These calculated values have been blurred a little, so none is exact

α-quartz SiO2, complex of substitutional B on the Si sublattice and a Ge_Si substitution
functional: approximate HSE06
energy released by the reaction B_Si(+1) + Ge_Si(0) → B_Si–Ge_Si(+1): -0.08 eV

monoclinic HfO2, nearest-neighbor pair of a missing O atom and Mg substituting for Hf
functional: approximate HSE06
defect-pair binding energy for Mg_Hf(-2) + v_O(+2) → Mg_Hf–v_O(0): 1.74 eV